Neural-network predictions for materials that may not exist (not calculations)

ML-r²SCAN predicts that NaRbSiS3 (C2/m, No. 12) (temperature: 300) has an average LTC at 300 K excluding isotope scattering, from r2SCAN Boltzmann transport calculations of 0.72 W m⁻¹ K⁻¹.
ML-r²SCAN predicts that the (40-1) surface of KCs2 (C2/m) has a surface formation energy of 0.07 J/m2.
ML-r²SCAN gives CuLu3O5 (P-6m2, No. 187) a hole effective mass mh* of 3.09 m_e.
ML-r2SCAN+rVV10 gives the MgI2(0001)/SrMg2As2(0001) interface (remark: this method failed a lab check) an interfacial work of separation of 0.26 J/m2.
ML-r²SCAN predicts that the neutral N vacancy in Pb3Ba9N2 (P-3, No. 147) (in the nitrogen-rich limit) has a formation energy E_f of 1.92 eV.
ML-r2SCAN+U gives a neutral O vacancy in NaLi2Zn2O4 (C2/m) (O-rich) a formation energy E_f of 0.53 eV.
ML-r2SCAN+rVV10 with HSE06 band edges gives the MoSSe monolayer (Se side down)/Ni(100) interface (remark: this method failed a lab check) an n-type SBH of 0.94 eV.
ML-r²SCAN predicts that CuIn6Si4Ge (Cmcm, No. 63) has an intraband plasma frequency of 4.14 eV.